Estimates for ideal, clean interfaces

* P21/c LaTaO4(100) on Pm-3m CsPbCl3(110): ML-estimated r²SCAN+rVV10 work of separation W_sep 0.67 J/m²
* hexagonal Mg(10-10) grown on cubic SrSe(100): ML-estimated r²SCAN+rVV10 (remark: this method failed a lab check: work of separation) work of separation W_sep 0.47 J/m²
* tetragonal BaTiO3(210) grown on orthorhombic PbO(100): ML-estimated r²SCAN+rVV10 work of separation W_sep 0.64 J/m²
* hexagonal Ti(10-10) grown on rhombohedral RbTmS2(10-11): ML-estimated r²SCAN+rVV10 (remark: this method failed a lab check: work of separation) work of separation W_sep 1.52 J/m²
* P42/mnm TaO2(110) on Fm-3m ZrN(100): ML-estimated r²SCAN+rVV10 work of separation W_sep 1.56 J/m²
* cubic YP(100) grown on hexagonal Cr2AlC(0001): ML-estimated r²SCAN+rVV10 work of separation W_sep 2.85 J/m²
* hexagonal V2AlC(0001) grown on rhombohedral MoS2(0001): ML-estimated r²SCAN+rVV10 (remark: this method failed a lab check: work of separation) work of separation W_sep 2.14 J/m²
* MgCu2-type NdPt2(110) grown on tetragonal TiAl3(001): ML-estimated r²SCAN+rVV10 work of separation W_sep 3.71 J/m²
* cubic HfN(100) grown on tetragonal Nb5Se4(110): ML-estimated r²SCAN+rVV10 work of separation W_sep 1.55 J/m²
* tetragonal CoPt(001) grown on orthorhombic Cu3Sn(100): ML-estimated r²SCAN+rVV10 work of separation W_sep 3.46 J/m²
* trigonal Ti6O(0001) grown on trigonal Li2ZrF6(10-10): ML-estimated r²SCAN+rVV10 (remark: this method failed a lab check: work of separation) work of separation W_sep 0.73 J/m²
* TaN(10-10) (P-62m) grown on cubic NdSe(100): ML-estimated r²SCAN+rVV10 work of separation W_sep 2.52 J/m²
* B-terminated AlB2(0001) covered by CuPd(110): ML-estimated r²SCAN+rVV10 (remark: this method has passed no lab check, and failed one on pairs that react) work of separation W_sep 3.29 J/m²
* P63mc MoN(10-10) on Pm-3m NbRh3(110): ML-estimated r²SCAN+rVV10 work of separation W_sep 4.42 J/m²
* γ-Sr2GeSe4(100) grown on rhombohedral NdAlO3(11-20): ML-estimated r²SCAN+rVV10 work of separation W_sep 0.61 J/m²
* hexagonal LiPd(0001) grown on ReO3-type ScF3(100): ML-estimated r²SCAN+rVV10 (remark: this method failed a lab check: work of separation) work of separation W_sep 1.13 J/m²
* NbB(111) covered by Pb(111): ML-estimated r²SCAN+rVV10 (remark: this method has passed no lab check, and failed one on pairs that react) work of separation W_sep 1.9 J/m²
* face-centered cubic Al(110) grown on cubic CsBr(100): ML-estimated r²SCAN+rVV10 (remark: this method failed a lab check: work of separation) work of separation W_sep 0.29 J/m²
* hexagonal Sr(10-11) grown on orthorhombic Ca2SiO4(100): ML-estimated r²SCAN+rVV10 (remark: this method failed a lab check: work of separation) work of separation W_sep 0.89 J/m²
* Fd-3m PrPt2(100) on Fm-3m LiF(100): ML-estimated r²SCAN+rVV10 (remark: this method failed a lab check: work of separation) work of separation W_sep 0.62 J/m²
* Pm-3m CuAu3(100) on Pm-3m NiAl(110): ML-estimated r²SCAN+rVV10 work of separation W_sep 3.08 J/m²
* cubic Pd3Sn(110) grown on tetragonal ZnSnP2(110): ML-estimated r²SCAN+rVV10 (remark: this method failed a lab check: work of separation) work of separation W_sep 2.31 J/m²
* monoclinic Ga2O3(100) grown on orthorhombic InI(010): ML-estimated r²SCAN+rVV10 work of separation W_sep 0.39 J/m²
* cubic LaSb(100) grown on cubic Cs2PbCl6(100): ML-estimated r²SCAN+rVV10 (remark: this method failed a lab check: work of separation) work of separation W_sep 0.23 J/m²